Estimates for ideal, clean interfaces

formula & theory & remark & work of separation W_sep [J/m2] \\
\hline
cubic YSb(100)/TiO2(100) (P42/mnm) stack & ML-estimated r2SCAN+rVV10 & this method failed a lab check: work of separation & 1.21 \\
hexagonal Zr5Al3C(0001)/tetragonal FePt(100) stack & ML-estimated r2SCAN+rVV10 & - & 4.15 \\